Ru (0001) in contact with C-ended Ti₃AlC (001) | ML-r²SCAN+rVV10 (remark: this method failed a lab check) | work of separation: 4.6 J/m²
Sn (100) in contact with Ta₃N₅ (110) | ML-r²SCAN+rVV10 (remark: this method failed a lab check) | work of separation: 0.8 J/m²
Ga (010) in contact with Li₂O (110) | ML-r²SCAN+rVV10 (remark: this method failed a lab check) | work of separation: 1.0 J/m²
Os (0001) in contact with YB₆ (111) | ML-r²SCAN+rVV10 (remark: this method failed a lab check) | work of separation: 3.3 J/m²
Bi (0001) in contact with N-ended Ta₂N (112̄1) | ML-r²SCAN+rVV10 (remark: this method failed a lab check) | work of separation: 0.7 J/m²
Nb (110) in contact with MoB₂ (101̄4) | ML-r²SCAN+rVV10 (remark: this method failed a lab check) | work of separation: 4.6 J/m²
CuAu (101) in contact with YSi (111) | ML-r²SCAN+rVV10 (remark: this method failed a lab check) | work of separation: 2.4 J/m²
Rh (111) in contact with B-ended TaB₂ (0001) | ML-r²SCAN+rVV10 (remark: this method failed a lab check) | work of separation: 4.5 J/m²
Mg (0001) in contact with Y₂SiO₅ (1̄11) | ML-r²SCAN+rVV10 (remark: this method failed a lab check) | work of separation: 0.9 J/m²
Au (111) in contact with Ta₂O₅ (111) | ML-r²SCAN+rVV10 (remark: this method failed a lab check) | work of separation: 0.6 J/m²
Pt (111) in contact with Si-ended Mo₅Si₃ (110) | ML-r²SCAN+rVV10 (remark: this method failed a lab check) | work of separation: 4.2 J/m²
Pt (111) in contact with graphite-type C (0001) | ML-r²SCAN+rVV10 (remark: this method failed a lab check) | work of separation: 0.6 J/m²
CoAl (110) in contact with Sn-ended CaSnO₃ (010) | ML-r²SCAN+rVV10 (remark: this method failed a lab check) | work of separation: 2.2 J/m²
Be (0001) in contact with LaAlO₃ (101̄0) | ML-r²SCAN+rVV10 (remark: this method failed a lab check) | work of separation: 1.0 J/m²
CuZn (110) in contact with Ta₂C (011̄1) | ML-r²SCAN+rVV10 (remark: this method failed a lab check) | work of separation: 3.1 J/m²
Os (0001) in contact with GaPO₄ (011̄2) | ML-r²SCAN+rVV10 (remark: this method failed a lab check) | work of separation: 1.4 J/m²